Surrogate-model predictions

| Crystal | Functional | Remark | Interfacial work of separation [J/m^2] |
|---|---|---|---|
| Pnma TiB(001) on P63/mmc Tm(0001) | ML-estimated r2SCAN+rVV10 | - | 3.7 |
| Sb(0001) on MoC(10−11) (tungsten carbide structure) | ML-estimated r2SCAN+rVV10 | this method has passed no lab check, and failed one on pairs that react | 1.5 |
| Zr(0001)/YOF(0001) interface | ML-estimated r2SCAN+rVV10 | this method failed a lab check: a work of adhesion's change between two substrates | 0.8 |
| Fd-3m Ge(100) on Pbam PbZrO3(100) | ML-estimated r2SCAN+rVV10 | - | 0.7 |
| Pnma YCrO3(100) on P63mc BeO(10-10) | ML-estimated r2SCAN+rVV10 | - | 1.2 |
| Pm-3n Mo<sub>3</sub>Si(110) on top of P6<sub>3</sub>/mmc InSe(0001) | ML-estimated r2SCAN+rVV10 | this method failed a lab check: work of separation | 1.8 |
| P2<sub>1</sub>3 ZrOS(110) on top of F-43m ZnSe(110) | ML-estimated r2SCAN+rVV10 | - | 1.1 |
| P-6m2 WC(10-10) on top of I4/mcm Mo<sub>2</sub>B(211) | ML-estimated r2SCAN+rVV10 | - | 5.3 |
| Na(110)/MgGa<sub>2</sub>O<sub>4</sub>(001) interface | ML-estimated r2SCAN+rVV10 | this method failed a lab check: a work of adhesion's change between two substrates | 0.6 |
| P2<sub>1</sub>3 RhSi(110) on top of P31c Si<sub>3</sub>N<sub>4</sub>(10-10) | ML-estimated r2SCAN+rVV10 | this method failed a lab check: work of separation | 2 |
| TiN(001)/WO<sub>3</sub>(−101) interface | ML-estimated r2SCAN+rVV10 | this method failed a lab check: a work of adhesion's change between two substrates | 1.4 |
| P-62m Pd<sub>2</sub>Si(11-21) on top of P6<sub>3</sub>/mmc CuScO<sub>2</sub>(10-10) | ML-estimated r2SCAN+rVV10 | this method failed a lab check: work of separation | 1.1 |
| P2<sub>1</sub>/c Bi<sub>2</sub>O<sub>3</sub>(10-1) on top of Fm-3m NaCl(100) | ML-estimated r2SCAN+rVV10 | - | 0.3 |
| Pnma ZrPtGe(101) on top of P6<sub>3</sub>/mmc MoSe<sub>2</sub>(0001) | ML-estimated r2SCAN+rVV10 | this method failed a lab check: work of separation | 0.7 |
| Fdd2 PtF<sub>4</sub>(010) on top of F-43m AgI(100) | ML-estimated r2SCAN+rVV10 | - | 1.1 |
| Pm-3n Nb<sub>3</sub>Te(111) on top of P6<sub>3</sub>/mmc Tm(10-11) | ML-estimated r2SCAN+rVV10 | - | 3 |
| P-3m1 Ta<sub>2</sub>C(01-11) on top of P-4m2 AlInP<sub>2</sub>(100) [zincblende (110)] | ML-estimated r2SCAN+rVV10 | this method failed a lab check: work of separation | 2.4 |
| P2<sub>1</sub>3 CoSi(110) on top of Fm-3m Rh(100) | ML-estimated r2SCAN+rVV10 | - | 4.4 |
| P4/mbm KAlF<sub>4</sub>(102) on top of Pnma SnSe(100) | ML-estimated r2SCAN+rVV10 | - | 0.2 |
| Pm-3m ScPt(110) on top of Pm-3m NdCd(100) | ML-estimated r2SCAN+rVV10 | - | 2.3 |
| P6/mmm NbB<sub>2</sub>(10-11) on top of P-4m2 CdZnTe<sub>2</sub>(100) [zincblende (110)] | ML-estimated r2SCAN+rVV10 | this method failed a lab check: work of separation | 0.9 |
| P4<sub>2</sub>/mnm ZnF<sub>2</sub>(100) on top of Pm-3m LaAlO<sub>3</sub>(110) | ML-estimated r2SCAN+rVV10 | - | 2.1 |
| Pnma NiGe(001) on R-3m B(01-12) | ML-estimated r2SCAN+rVV10 | this method failed a lab check: work of separation | 2.7 |
| Pm-3m ScF<sub>3</sub>(100) on top of P4/nmm PrOI(001) | ML-estimated r2SCAN+rVV10 | - | 0.4 |